# Predictions of a model fitted to DFT for possibly hypothetical materials (not first-principles results)

Task: estimate the ML-r2SCAN meta-GGA result for HfTa3V8 in P3m1.
Answer: compression modulus 192 GPa

Q: What does ML-r²SCAN+rVV10 give for H2Au2Br3Cl3 in I4/mmm (remark: without LO-TO splitting)?
A: The maximum zone-center phonon frequency (no LO-TO splitting) is 2223 cm⁻¹.